Surrogate-model predictions

Calculations on the Mg_{Si}-As_{Si} associate in 4H-SiC with ML-estimated hybrid DFT (HSE06) (remark: shallow levels aren't counted) yield an E(1+/0) - E_VBM of 0.31 eV.
With ML-estimated hybrid DFT (HSE06), we obtain for the Nb_{Hf}-As_{O} associate in m-HfO2 a pair binding energy (As_{O}^{7+} + Nb_{Hf}^{1+} -> (As_{O}-Nb_{Hf})^{8+}, energy released on pairing) of -1.14 eV.
With ML-hybrid DFT (HSE06), we obtain for the Sb_{Ga}-Mg_{Ga} associate in monoclinic Ga2O3 a pair binding energy (neutral defects, energy released on pairing) of 2.99 eV.
With ML-hybrid DFT (HSE06), we obtain for Se on Si's site next to interstitial H in diamond cubic Si (Fd-3m) a pair binding energy (Se_{Si}^{0} + H_{i}^{1+} -> (Se_{Si}-H_{i})^{1+}, energy released on pairing) of 1.77 eV.
Calculations on the C_{i}-Al_{W} associate in 2H-WSe2 with ML-predicted hybrid DFT (HSE06) (remark: shallow levels aren't counted) yield an E_CBM - E(0/1-) of 0.98 eV.
Calculations on the Si_{O}-N_{O} associate in sapphire (Al2O3) with ML-estimated hybrid DFT (HSE06) (remark: shallow levels aren't counted) yield an E(0/1-) - E_VBM of 4.07 eV.
With ML-predicted hybrid DFT (HSE06), we obtain for the K_{i}-Si_{Ga} associate in hexagonal GaN a pair binding energy (Si_{Ga}^{1+} + K_{i}^{1+} -> (Si_{Ga}-K_{i})^{2+}, energy released on pairing) of -0.46 eV.
With surrogate hybrid DFT (HSE06), we obtain for the In_{B}-Be_{B} associate in cubic BAs (F-43m, no. 216) a pair binding energy (Be_{B}^{1-} + In_{B}^{0} -> (Be_{B}-In_{B})^{1-}, energy released on pairing) of 0.01 eV.
Calculations on the Si_{As}-La_{Ga} associate in cubic GaAs with ML-predicted hybrid DFT (HSE06) yield a pair binding energy (La_{Ga}^{0} + Si_{As}^{1-} + h⁺ -> (La_{Ga}-Si_{As})^{0}, energy released on pairing) of 0.17 eV.